- AuAg₂ in Fm-3m, no. 225, Ag–Au antisite pair, charge: 0: ML-DFT (r2SCAN) energy to exchange two nearby atoms 0.13 eV
- HfSnO3 in Pbam, (120) surface, from the bulk band edges: ML-DFT (r2SCAN) ionization energy 5.53 eV
- MgC₄N₆ in Pnma, no. 62: ML-r2SCAN+rVV10 electron effective mass 1.74 electron masses
- MgAlAsTe in Pca21: ML-DD-RSH-CAM with spin-orbit coupling estimated band gap 2.91 eV
- bilayer of AuI: ML-r2SCAN+rVV10 (remark: this method failed a lab check) work of separation 0.262 J/m²
- ZnAl4As4S in R3m, S on As's site: ML-r2SCAN with HSE06 band edges (remark: further charges may be stable) transition level above valence band (+1/0) 2.11 eV
- Li₂Ti₄O₅(0001) surface in P-3m1, no. 164: ML-DFT (r2SCAN) surface energy 0.44 J/m²
- Cr(110) on top of Mg-terminated MgB₂(0001): ML-r2SCAN+rVV10 (remark: this method failed a lab check) work of separation 2.99 J/m²